Machine-learning estimates, not calculations

{"compound": "2H-MoS2", "space_group": "P63/mmc", "system": "Se in place of one S atom beside K replacing a Mo atom", "method": "ML-estimated HSE06", "remark": "shallow levels aren't counted", "+1/0 level, VBM-referenced [eV]": 0.08}
{"compound": "alpha-Al2O3", "system": "complex of Ge in place of one Al atom and a Cr_i interstitial", "method": "ML-predicted HSE06", "binding energy of the complex formed via Ge_Al(-1) + Cr_i(0) → Ge_Al–Cr_i(-1) [eV]": 1.12}